However they are worded, all statements below give machine-learned estimates of the named method's results, not calculations or measurements. Some random noise has been added.

Result for a defect pair in bulk 2H-MoS2 with substitutional Ru on the Mo site next to a single Zr interstitial, estimated HSE06 level, pair dissociation energy (energy needed to split the neutral pair into isolated neutral defects): 0.9 eV.
Q: What is the estimated HSE06 pair binding energy (energy of the isolated neutral defects minus that of the neutral pair) for an interstitial Hf atom with the Ag_Si substitutional defect as its nearest neighbour in orthorhombic Si2N2O? A: 9.9 eV.
The estimated HSE06 prediction for the pair binding strength (energy by which the neutral pair lies below its separate neutral constituents) of Hf at an interstitial site in the first coordination shell of a single Hf atom replacing Sc in Sc2O3 is -0.4 eV.
Based on estimated HSE06, the neutral-pair binding energy (positive when the pair is more stable than its separate neutral parts) for the nearest-neighbour pair of substitutional Al on the B site and a single S interstitial in cubic BN is estimated at 2.2 eV.
